Estimated by a model fitted to DFT

{"formula": "beta-Ga2O3", "case": "first-neighbour pair formed by Mg on the Ga sublattice and substitutional Se on the O site", "xc": "ML-estimated HSE06", "binding energy of the pair in charge state +3 [eV]": 2.1}
{"formula": "rock-salt MgO", "case": "nearest-neighbour pair of B occupying one Mg site and a single Co interstitial", "xc": "ML-HSE06", "binding energy (positive if they attract) (B_Mg(+1) + Co_i(+1) → B_Mg–Co_i(+2)) [eV]": 0.95}
{"formula": "hexagonal La2O3", "sg": "P-3m1", "case": "Si_La-Mn_i complex", "xc": "estimated HSE06", "charge-conserving binding energy for Si_La(+1) + Mn_i(+2) → Si_La–Mn_i(+3) [eV]": 0.79}
{"formula": "germanium", "case": "interstitial O immediately neighbouring one Te atom in place of a host Ge atom", "xc": "estimated HSE06", "binding energy associated with Te_Ge(+2) + O_i(0) → Te_Ge–O_i(+2) [eV]": 0.11}
{"formula": "zinc-blende GaAs", "case": "Zr substituting for Ga beside Sn replacing a Ga atom", "xc": "ML-predicted HSE06", "binding energy (positive if they attract) (Sn_Ga(+1) + Zr_Ga(+1) + 2 e⁻ → Sn_Ga–Zr_Ga(0)) [eV]": -0.26}
{"formula": "c-Si", "case": "complex of interstitial vanadium and a Sb substitutional", "xc": "surrogate HSE06", "association energy (energy released on pairing) for E_F at the VBM [eV]": -0.63}
{"formula": "Cu2O", "sg": "No. 224", "case": "vanadium at an interstitial site adjacent to a Mg-for-Cu substitution", "xc": "ML-HSE06 hybrid DFT", "pairing energy (Mg_Cu^+ + vanadium_i^+ → (Mg_Cu-vanadium_i)^2+, positive means attraction) [eV]": -0.02}
{"formula": "wurtzite ZnO", "sg": "P63mc", "case": "Ti occupying one Zn site and an interstitial Mn atom side by side", "xc": "estimated HSE06", "E_B (neutral) [eV]": 0.52}